Estimates, from a fitted model

For each compound: ML-estimated formation energy [eV atom⁻¹]; ML-estimated volume per atom [Å³]; ML-estimated incompressibility [gigapascals]
La2 O2 Ti2 is -2.1 18.1 89
Pb3 Zr4 is -0.49 23 99
Sn3 Sr1 is -0.49 28 40.4
Cd1 Ga1 is -0.01 20 55
Ba3MoO6 (P21/c) is -2.8 16.7 94
K2CuBr2Cl2 is -1.5 29 17.3
Dy1 F4 Na1 is -4.0 12.8 76
Cu₂O₀.₈₉N₀.₁₁ is -0.49 13.1 109
Cd₀.₉₉Cr₀.₀₁S is -0.78 25 61
Au3 Ir1 is 0.19 16.0 200
Nb5 Ni8 is -0.24 13.4 201
Yb3Ga5O12 is -2.9 11.4 179
As17 Sn4 is -0.04 23 44.6
C3 Co4 is 0.14 8.7 245
Co3Te2 is -0.14 17.3 62
EuTl4 (C2/m) is -0.29 28 35.0
Ga4Ag2O7 is -1.7 11.9 161
Br4F5 is -0.69 21 10.3
H2 Si1 is 0.06 14.5 8.0
F4 Na1 Rh1 is -2.2 12.6 57
Cd3 Ni2 Tb2 is -0.39 21 75
L12 Ni₃Au is 0.01 12.4 180
I7 S2 Sb3 is -0.25 37 12.2
Cl6 Cs2 Dy1 K1 is -2.5 34 18.2